# Machine-learning estimates for materials that may not exist (not calculations)

Crystal, Space group, Method, Permittivity at 633 nm (ε2)
CoZr6N4, Cmcm, ML-r2SCAN meta-GGA, 16.6
ScRhPd6, P4/mmm, ML-r2SCAN meta-GGA, 24.2
Ag1 Ba6 Pd2, "P-31m, No. 162", ML-r2SCAN meta-GGA, 7.7
Ge2 Pt1 Rh1, "Pmc2_1, No. 26", ML-r2SCAN meta-GGA, 21.3
Al1 Ca1 Ga2 In1, "I-4m2, No. 119", ML-r2SCAN meta-GGA, 31.8
Hf1 Ir12 Mo8 Rh1 Zn2, "P4/mmm, No. 123", ML-r2SCAN meta-GGA, 37.3
B1 La5 Se4, "I4/m, No. 87", ML-r2SCAN meta-GGA, 5.5
Mn5 Si1 Sn1, "P4/mmm, No. 123", ML-r2SCAN meta-GGA, 18.4
Ti12Nb2SbPt6, Cmmm, ML-r2SCAN meta-GGA, 27.6
Fe5 Ga7 Th3 Zn3, "Cm, No. 8", ML-r2SCAN meta-GGA, 24.5
Hf1 Mg1 Sc6, "P4/mmm, No. 123", ML-r2SCAN meta-GGA, 14.3
Ag5 Bi1 Mg1, "P4/mmm, No. 123", ML-r2SCAN meta-GGA, 10.0
Al6 Ni5 Zn1, "Cmmm, No. 65", ML-r2SCAN meta-GGA, 15.4
Au1 Cu9 Ir2, "C2/m, No. 12", ML-r2SCAN meta-GGA, 22.4
ZrNbCo, Imma, ML-r2SCAN meta-GGA, 31.7
C4 Ca1 Cu1 Y1 Zn1, "R3m, No. 160", ML-r2SCAN meta-GGA, 6.4
La1 Pt6 Rb1 Y1, "P-3m1, No. 164", ML-r2SCAN meta-GGA, 20.5
C1 Os1 Pd1 Ru1, "C2/c, No. 15", ML-r2SCAN meta-GGA, 31.7
As1 Pd1 Ti2, "R3m, No. 160", ML-r2SCAN meta-GGA, 19.2
ThMg8Zn15Ag, C2/m, ML-r2SCAN meta-GGA, 32.1
Ru1 Si1 Sm2, "Amm2, No. 38", ML-r2SCAN meta-GGA, 22.7
Er2MgPt4Al3, P-4m2, ML-r2SCAN meta-GGA, 13.5
Y3Fe2As2, Immm, ML-r2SCAN meta-GGA, 13.6
Fe2 Ir3 Zn1, "P-3m1, No. 164", ML-r2SCAN meta-GGA, 31.6